BaAg2TiSe4 [I222] by ML-evGW0 → predicted energy gap 1.19 eV
CaGa2Te4 [P2] by ML-r2SCAN+rVV10 → CBM effective mass 0.34 mₑ
Mg (0001) (P63/mmc) deposited on PbZrO3 (100) (Pbam) by ML-r2SCAN+rVV10 with HSE06 band edges (remark: this method failed a lab check) → n-type barrier height 1.43 eV
R-3 CrBr3(0001) on Pm-3n Mo3Si(111) by ML-r2SCAN+rVV10 (remark: this method failed a lab check) → work of separation 1.29 J/m2